Estimates, from a fitted model

# ML-estimated room-temperature thermal conductivity [W/(cm K)]; ML-estimated formation enthalpy [eV/atom]; ML-estimated bulk modulus [gigapascals]; ML-estimated fusion temperature [K]; ML-estimated linear expansion coefficient [10⁻⁶/K]
Rh0.05V0.95As, 0.052 -0.55 135 1718 10.7
Mo1.2W0.8O3, 0.082 -1.8 208 1684 6.0
Mg3Sc2Ti3O12, 0.0433 -3.4 154 2048 8.9
Mn2BiP, 0.064 -0.31 48.7 1117 17.0
C2/c Na4P2Se7, 0.0103 -0.76 19.0 740 27.7
Na2SiS3, 0.0156 -1.2 27.9 977 22.9
K6P11Os9Ir4, 0.132 -0.49 72 1645 15.2
Mg3Al2Ge3O12, 0.0430 -2.7 161 1897 6.7